Surrogate-model predictions (not calculations):

[ML-r2SCAN meta-GGA] Sr5Nb4O15 (P-3m1), at 300 K: isotope-pure lattice thermal conductivity (LTC) = 2.27 W m⁻¹ K⁻¹
[ML-r²SCAN+rVV10] Cs5SnBi2P (Pnma): directionally averaged lattice thermal conductivity κl at room temperature for a monoisotopic composition (Peierls–Boltzmann equation, r2SCAN) = 0.261 W m⁻¹ K⁻¹
[ML-r²SCAN+rVV10] AgGe3SbTe5 (R3m): directionally averaged lattice thermal conductivity κl at room temperature for a monoisotopic composition (Peierls–Boltzmann equation, r2SCAN) = 0.80 W m⁻¹ K⁻¹
[ML-r²SCAN+rVV10] Ba5Na3GaAs6 (C2/m), temperature: 300: directionally averaged lattice thermal conductivity κl at room temperature for a monoisotopic composition (Peierls–Boltzmann equation, r2SCAN) = 1.10 W m⁻¹ K⁻¹
[ML-r²SCAN+U] Ra9Ca3Mn3Ga2O21 (Pm), at 300 K: isotope-pure lattice thermal conductivity (LTC) = 1.46 W m⁻¹ K⁻¹
[ML-r2SCAN meta-GGA] Ca2Sn2AsP3 (P21): directionally averaged lattice thermal conductivity κl at room temperature for a monoisotopic composition (Peierls–Boltzmann equation, r2SCAN) = 1.64 W m⁻¹ K⁻¹
[ML-r2SCAN meta-GGA] Li3LuIn2O6 (R32): directionally averaged lattice thermal conductivity κl at room temperature for a monoisotopic composition (Peierls–Boltzmann equation, r2SCAN) = 3.24 W m⁻¹ K⁻¹
[ML-r²SCAN+U] K3Fe6MoO13 (P3112), at 300 K: isotope-pure lattice thermal conductivity (LTC) = 1.97 W m⁻¹ K⁻¹
[ML-r2SCAN meta-GGA] BeSiN2 (Pna21): directionally averaged lattice thermal conductivity κl at room temperature for a monoisotopic composition (Peierls–Boltzmann equation, r2SCAN) = 153 W m⁻¹ K⁻¹
[ML-r²SCAN+rVV10] Cu2InGaS2Si2 (C2), at 300 K: isotope-pure lattice thermal conductivity (LTC) = 3.4 W m⁻¹ K⁻¹
[ML-r2SCAN meta-GGA] LuAl3O6 (Iba2), temperature: 300: directionally averaged lattice thermal conductivity κl at room temperature for a monoisotopic composition (Peierls–Boltzmann equation, r2SCAN) = 6.6 W m⁻¹ K⁻¹
[ML-r²SCAN+rVV10] NdBiF3 (C2/m): directionally averaged lattice thermal conductivity κl at room temperature for a monoisotopic composition (Peierls–Boltzmann equation, r2SCAN) = 2.42 W m⁻¹ K⁻¹
[ML-r²SCAN+U] Ta4V4Cd4NiO22 (Pca21), at 300 K: isotope-pure lattice thermal conductivity (LTC) = 2.04 W m⁻¹ K⁻¹
[ML-r2SCAN meta-GGA] Al2InAs3 (F-43m): directionally averaged lattice thermal conductivity κl at room temperature for a monoisotopic composition (Peierls–Boltzmann equation, r2SCAN) = 29.4 W m⁻¹ K⁻¹
[ML-r2SCAN meta-GGA] Na2AgAuO4 (P2/m), at 300 K: isotope-pure lattice thermal conductivity (LTC) = 12.2 W m⁻¹ K⁻¹
[ML-r2SCAN meta-GGA] K4Zn7Ge6Sb10 (R3m): directionally averaged lattice thermal conductivity κl at room temperature for a monoisotopic composition (Peierls–Boltzmann equation, r2SCAN) = 0.96 W m⁻¹ K⁻¹
[ML-r²SCAN+rVV10] BaMg2Sb2 (P-3m1), at 300 K: isotope-pure lattice thermal conductivity (LTC) = 7.4 W m⁻¹ K⁻¹
[ML-r2SCAN meta-GGA] Cs2Mn3S4 (P2/c), at 300 K: isotope-pure lattice thermal conductivity (LTC) = 1.38 W m⁻¹ K⁻¹
[ML-r2SCAN meta-GGA] Cu3Si2Sb3W6O28 (P1), at 300 K: isotope-pure lattice thermal conductivity (LTC) = 1.40 W m⁻¹ K⁻¹
[ML-r2SCAN meta-GGA] MgGa2O4 (magnesium gallate) (P42/mbc), at 300 K: isotope-pure lattice thermal conductivity (LTC) = 23.7 W m⁻¹ K⁻¹
[ML-r2SCAN meta-GGA] BaZrTi2O7 (C2), at 300 K: isotope-pure lattice thermal conductivity (LTC) = 2.81 W m⁻¹ K⁻¹
[ML-r2SCAN meta-GGA] Ba2MnWO8 (I-4), at 300 K: isotope-pure lattice thermal conductivity (LTC) = 1.85 W m⁻¹ K⁻¹
[ML-r2SCAN meta-GGA] Ag2PbP2O7 (silver lead pyrophosphate) (P-1), at 300 K: isotope-pure lattice thermal conductivity (LTC) = 0.70 W m⁻¹ K⁻¹
[ML-r2SCAN meta-GGA] In9Fe3Pb3SeO20 (C2): directionally averaged lattice thermal conductivity κl at room temperature for a monoisotopic composition (Peierls–Boltzmann equation, r2SCAN) = 1.94 W m⁻¹ K⁻¹
[ML-r2SCAN meta-GGA] In2Al3O6N (Pmma): directionally averaged lattice thermal conductivity κl at room temperature for a monoisotopic composition (Peierls–Boltzmann equation, r2SCAN) = 19.7 W m⁻¹ K⁻¹
[ML-r2SCAN meta-GGA] Ca3GeS4 (Pmm2), at 300 K: isotope-pure lattice thermal conductivity (LTC) = 3.19 W m⁻¹ K⁻¹
[ML-r2SCAN meta-GGA] LiAl3GeSb2 (P3m1): directionally averaged lattice thermal conductivity κl at room temperature for a monoisotopic composition (Peierls–Boltzmann equation, r2SCAN) = 8.0 W m⁻¹ K⁻¹
[ML-r2SCAN meta-GGA] NaMn2NS (P4mm): directionally averaged lattice thermal conductivity κl at room temperature for a monoisotopic composition (Peierls–Boltzmann equation, r2SCAN) = 6.0 W m⁻¹ K⁻¹
[ML-r²SCAN+rVV10] SnGeSe2 (P21/c), temperature: 300: directionally averaged lattice thermal conductivity κl at room temperature for a monoisotopic composition (Peierls–Boltzmann equation, r2SCAN) = 1.71 W m⁻¹ K⁻¹
[ML-r2SCAN meta-GGA] Li2HgSiTeS3 (Cm): directionally averaged lattice thermal conductivity κl at room temperature for a monoisotopic composition (Peierls–Boltzmann equation, r2SCAN) = 1.43 W m⁻¹ K⁻¹
[ML-r²SCAN+U] Sr2Ni7F18 (P-1), at 300 K: isotope-pure lattice thermal conductivity (LTC) = 2.49 W m⁻¹ K⁻¹
[ML-r2SCAN meta-GGA] Sr6SiO8 (Fm-3m), at 300 K: isotope-pure lattice thermal conductivity (LTC) = 3.6 W m⁻¹ K⁻¹